Estimates, from a fitted model

Columns: ML-estimated Debye temperature [K]; ML-estimated Young's modulus [GPa]; ML-estimated formation energy [eV/at.]; ML-estimated bulk modulus [GPa]
Zr₀.₀₉Mg₀.₉₁ = 380 64 -0.05 41.8
YFe₁.₀₇Mn₀.₉₃Si₂ = 450 190 -0.61 121
Mg₂CuTeO₆ = 530 180 -2.0 134
SrNi₂Sb₂ = 230 71 -0.58 62
Pb₂Cu₂Ni(SeO)₂ = 190 74 -0.70 67
Ba0.92Rh4Sb5Zn7 = 260 110 -0.49 85
InCu2Bi2S2O4 = 250 90 -1.0 67
PrIn₅ClO₁₁ = 370 130 -2.0 136